Note: every value here is a machine-learned estimate of the named method's result; none was calculated or measured. Some random noise has been added.

Using ML-predicted HSE06, we find that the neutral binding energy (referenced to the two isolated neutral defects, positive if pairing is favoured) for an interstitial Pt atom with the Cl_O substitutional defect as its nearest neighbour in bixbyite In2O3 is 0.4 eV.
Note that the ML-predicted HSE06 defect-pair binding energy (all species neutral, positive for attraction) for rhombohedral LaAlO3 containing a single O vacancy and Zn at a site normally held by La as nearest neighbours is about 3.8 eV.
Density functional theory with ML-predicted HSE06 puts the neutral complex binding energy for hafnon, HfSiO4 containing interstitial Zr and interstitial Nb as nearest neighbours at 1.7 eV.
The binding energy (neutral pair relative to its separate neutral parts, positive if bound) obtained with ML-predicted HSE06 for the nearest-neighbour configuration of Ag substituting for Be and substitutional As on the O site in BeO is 1.9 eV.
According to ML-predicted HSE06, the defect binding energy (pair and separate parts all uncharged, positive means bound) for Sc occupying one Si site directly beside one In atom in place of a host Si atom in silicon equals 0.2 eV.
Here the work of separation (relaxed, with the impurity staying on whichever surface gives the lower energy) for Ir(111) in contact with V-ended aluminium diboride-type VB2(0001) across an interface containing 3.7e14 F atoms per square centimetre (remark: not checked against measurements) is given by ML-predicted r2SCAN as 2.82 J/m2.
Turning to TiN(001) in contact with TaSi2(10-11) (C40 structure) across an interface containing a sheet density of 2.7e14 Al atoms per cm² (remark: not checked against measurements), the ML-predicted r2SCAN relaxed separation work amounts to about 1.0 J/m2.
In the ML-predicted HSE06 description of a defect pair in SiGe, ordered as zinc blende (the real alloy is random) with the Re-on-Si substitution next to Sc substituting for Ge, the neutral-state binding energy is 2.30 eV.
If ML-predicted HSE06 is used for a dopant-vacancy complex of composition N2V in Ge (Fd-3m) after capturing the H_i defect, the resulting interstitial binding energy (relative to the existing neutral cluster and a distant neutral interstitial, positive if bound) is 2.75 eV.
Modelling the Ru2Si/Ge(110) interface with the Pt_i defect (remark: an idealized interface) with ML-predicted r2SCAN, one finds that the interfacial segregation energy (energy at the preferred interface site, taking the semiconductor interior as zero) is -2.4 eV.
The ML-predicted r2SCAN number for the relaxed separation energy per unit area of the Sr(001)/Zr-ended ZrB2(0001) (aluminium diboride structure) junction incorporating 7.7 atoms/nm² of Mn (remark: not checked against measurements) is 2.0 J/m².
For the energy of segregation (dopant at the optimal interface site minus dopant in the semiconductor) for Hf (hcp) on SiGe(001) with the Bi_Si substitutional defect at the interface (remark: an idealized interface), the ML-predicted r2SCAN value is about -2.1 eV.
Based on ML-predicted r2SCAN, the work of separation (relaxed separated slabs minus the joined interface, per unit area, with the impurity on its preferred side) for Cd(0001) in contact with Al-ended aluminium diboride-type AlB2(0001) across an interface containing F at 11.0 atoms per nm² (remark: not checked against measurements) is estimated at 0.23 J/m².
ML-predicted r2SCAN puts the best-site segregation energy for substitutional C located at the Ge(001)/FeGe boundary (remark: an idealized interface) at about -0.9 eV.
In the case of an extra Cr atom between lattice sites paired with Hf substituting for Si at nearest-neighbour distance in silicon, the association energy (energy released on pairing, with all species neutral) from ML-predicted HSE06 is 0.9 eV.
